Properties predicted by machine learning for materials that may not exist.

Compound  Space group  Theory  Ionization potential (IP) [eV]
(011)-oriented Li₃(SH)S surface  P2₁/c, no. 14  ML-r2SCAN+rVV10  4.81